Learned estimates of DFT results for possibly hypothetical materials (not first-principles results)

With ML-r2SCAN+rVV10 with HSE06 band edges, we obtain for Fm-3m BaF2(110) on Cmce Ba2PdF6(100) a VBM of BaF2 relative to Ba2PdF6 of -2.12 eV.

With ML-r2SCAN+rVV10 with HSE06 band edges, we obtain for SrF2(111) deposited on cubic ZnS(110) a VBM of SrF2 relative to ZnS of -4.02 eV.